Machine-learning estimates, not calculations

Pnma LaYO3(001) on R-3m Tl2O(0001) / estimated r2SCAN+rVV10 / work of separation per unit area 0.55 J m⁻²
Pm-3m MgAg(110) on Fd-3m TiW(110) [bcc (110)] / estimated r2SCAN+rVV10 / work of separation per unit area 3.17 J m⁻²